formula	space group	system	functional	remark	result
amorphous C74Si20H6 at 1.979 g/cm³	-	-	ML-r2SCAN+rVV10	a learned potential made the glass	tensile modulus 147 GPa
cobalt metaphosphate	C2/c, No. 15	P–Co antisite pair, charge: 0	ML-r2SCAN	-	ΔE for site exchange of a nearby atom pair 5.09 eV
BeZnCdSn2P6	P21	-	ML-r2SCAN	-	r2SCAN electronic dielectric constant 11.2
calcium niobium nitride (Ca5NbN5)	Pbcm, No. 57	calcium vacancy hopping, ion charge: 2, path: the easiest	ML-HSE06 on a learned potential's paths	-	migration energy 1.00 eV